ML estimates for known or invented materials (not simulated directly):

Formula; Space group; Method; Unscreened plasma frequency [eV]
Ni2CoIr3(SiO4)6; R3; ML-r²SCAN+U; 0.62
SrCu3Si; Imma; ML-r2SCAN; 3.88
Sr2CuZn4Si3; P-4m2; ML-r2SCAN; 4.11
CaIrRuSi2; P3c1; ML-r2SCAN; 4.52